Estimates, from a fitted model

Recall that the ML-estimated lattice constant a of Rb<sub>4</sub>GeSb<sub>6</sub> [P-3, no. 147] is 12.7 ångströms.